| compound | symmetry | functional | remark | result |
|---|---|---|---|---|
| ScGa/Si(111) interface, with Ga segregation | - | ML-r2SCAN meta-GGA | - | specific interface energy γ_i 0.18 J m-2 |
| ScAl3(111) (Pm-3m)/BaSnO3(110) (Pm-3m), coincidence cell 4 | - | ML-r2SCAN+rVV10 | this method failed a lab check | work of interfacial separation 2.35 J m-2 |
| Pr2O3(110) (Ia-3)/PbTi3O7(001) (P2_1/m) heterojunction | - | ML-r2SCAN+rVV10 with HSE06 band edges | 4f levels left out | VBO (Pr2O3 relative to PbTi3O7) -0.68 eV |
| cubic TiVMoAl | No. 216 | ML-r2SCAN meta-GGA | - | plasma frequency ω_p 1.80 eV |